Estimated by a model fitted to DFT

formula  functional  remark  W_sep [J m⁻²]
Ta₅N₆ (0001) [P6₃/mcm] on top of BeF₂ (101̄0) [P3₁21]  estimated r²SCAN+rVV10  this method failed a lab check: work of separation  1.52